Estimated by a model fitted to DFT

4H-SiC, C_Si-Li_i pair by estimated HSE06 -> binding energy (positive if they attract) (Fermi level at mid-gap) 0.56 eV
monoclinic HfO2 (P21/c), La occupying one Hf site immediately neighbouring a single F interstitial by surrogate HSE06 -> stabilization energy of the pair in La_Hf(0) + F_i(+1) → La_Hf–F_i(+1) 1.68 eV
crystalline InGaZnO4, with Ga and Zn ordered in rows, complex of Ag substituting for In and Na on the In site by ML-estimated HSE06 -> binding energy, neutral complex from neutral partners 0.8 eV
α-Al2O3, La_Al-Cu_i complex by ML-estimated HSE06 -> binding energy of the +2 complex 0.35 eV
silicon, one Au atom in place of a host Si atom in the first coordination shell of Au occupying one Si site by ML-predicted HSE06 -> binding energy associated with Au_Si(-1) + Au_Si(0) → Au_Si–Au_Si(-1) 1.57 eV